Source of all values: a machine-learned model estimating the named method's output, not calculations or measurements. Some random noise has been added.

For the E_bind for neutral defects (energy cost of separating the pair) for the As_O-H_O associate in α-quartz GeO2, the surrogate HSE06 value is 0.6 eV.
The capture energy (drop in energy on adding one neutral interstitial to the neutral cluster) obtained with surrogate HSE06 for the Na_i defect held at a vacancy whose nearest neighbours include one Te in diamond cubic Si (Fd-3m) is 2.18 eV.
The surrogate HSE06 value of the pairing energy (energy released on pairing) for neutral pair from neutral constituents for a vacancy of O next to interstitial Pt in HfZrO4 (Pc, an ordered alloy) is 3.27 eV.
At the surrogate HSE06 level, the E$_{bind}$ for neutral pair from neutral constituents (energy cost of separating the pair) for the (Pd$_{\mathrm{i}}$–H$_{\mathrm{i}}$) defect complex in zincblende Si$_{0.5}$Ge$_{0.5}$ (F-43m, alloy in an ordered configuration) is 1.1 eV.
In surrogate HSE06, the total complex binding energy (summed formation energies of the neutral constituents minus that of the neutral cluster) associated with a cluster of three Se and one Te substituted next to a vacancy in germanium (Ge) is 8.7 eV.
Note on Se at a site normally held by Si at the boundary between SiGe (110) and a film of ScSi (remark: an idealized interface): interfacial segregation energy (energy at the preferred interface site, taking the semiconductor interior as zero) with surrogate r2SCAN is -3.30 eV.
The surrogate HSE06 number for the binding energy Eb for neutral pair from neutral constituents (positive means attraction) of the F_{N}–Se_{N} complex in zinc-blende boron nitride is 0.36 eV.
For the work of separation (relaxed, with the impurity staying on whichever surface gives the lower energy) for Pt (111) deposited over 1.9 atoms/nm² of Si on delafossite-structured PtCoO₂ (011̄2) (remark: not checked against measurements), the surrogate r2SCAN value is about 1.7 J/m^2.
Based on surrogate r2SCAN+rVV10, the relaxed work of separation (cost per unit area of detaching the film, with the impurity on the more favourable face) for Fe (110) on Hf-terminated orthorhombic perovskite-structured SrHfO₃ (010) with 1/3 ML of N trapped beneath the film (remark: this method failed a lab check: a work of adhesion's change between two substrates) is estimated at about 1.3 J/m^2.
The pairing energy (positive if bound) for neutral pair from neutral constituents for carbon at an interstitial site paired with cobalt incorporated on the silicon sublattice in zinc-blende SiGe (ordered alloy structure), according to surrogate HSE06, is 1.6 eV.
In this work, the segregation energy for one vanadium atom in an interstitial position at the plane of contact between Pt₂Ga₃ (relaxed from COD 7221119) and Si (111) (remark: an idealized interface) at the surrogate r2SCAN level is about -1.61 eV.
[surrogate HSE06] The pairing energy for neutral pair from neutral constituents (positive if bound) for interstitial Pd next to interstitial Ti in β-Ga2O3 (C2/m) is about 0.9 eV.
Next is the complex formed by a substitutional Al atom and a substitutional Ti atom (AlSi–TiSi) in diamond cubic Si, where surrogate HSE06 puts the binding energy of the complex for neutral pair from neutral constituents (positive = bound) at 0.1 eV.
If you need the bulk-to-interface transfer energy (dopant energy at the best interface site minus that in the semiconductor) for the V₃Ge/Si (100) interface with Al on the Si sublattice (remark: an idealized interface), surrogate r2SCAN gives -1.5 eV.
Note that the surrogate HSE06 stepwise interstitial binding energy for the defect in diamond cubic Si (Fd-3m) made by adding an extra N atom between lattice sites to a vacancy decorated with one Se on adjacent substitutional sites (remark: all defects neutral) is 4.2 eV.
Modelling a single Fe interstitial at the boundary between Si (100) and a film of Na (bcc) (remark: an idealized interface) with surrogate r2SCAN, one finds that the best-site segregation energy is -1.7 eV.
Surrogate r2SCAN predicts the bulk-to-interface segregation energy for substitutional N at the interface between TaSn₂ and SiGe (100) (remark: an idealized interface) to be -1.50 eV.
